Estimates, from a fitted model

Columns: ML-estimated P-wave velocity [km/s]; ML-estimated volume per atom [Å³/atom]; ML-estimated thermal conductivity [W/(m K)]; ML-estimated hardness [GPa]
O7 Rb2 Si3: 5.4 15.31 2.05 5.6
B6 Cr2 Rh3 (space group Cmmm): 7.4 9.21 19.9 13.0
MgNiP2S7: 4.59 20.3 3.46 3.12
Ru-Al-Ga compound Ru₃Al₂Ga₃: 6.1 13.85 9.3 6.2
Ag₂S₀.₉₇Se₀.₀₃: 3.10 19.09 0.312 0.293
Pt1 Si1 Y1: 4.90 18.38 16.0 7.2
As3 O14 Sm3 Zn2 (space group R-3m): 5.5 12.87 2.28 6.2
cobalt silicide Co₅Si₂: 6.4 10.88 14.7 9.7